Surrogate-model predictions

According to ML-estimated hybrid DFT (HSE06), substitutional Be on the Hf site paired with substitutional Zr on the Hf site in m-hafnium(IV) oxide has a pair binding energy for (Be_{Hf}–Zr_{Hf})•• from Be_{Hf}•• + Zr_{Hf}× (positive if bound) of 0.07 eV.